Estimated by a model fitted to DFT

At the ML-r2SCAN+rVV10 level, a hexagonal Ru (0001)/cubic GaAs (100) junction (remark: this method failed a lab check: work of separation) shows an ideal work of separation of 3.21 J/m^2.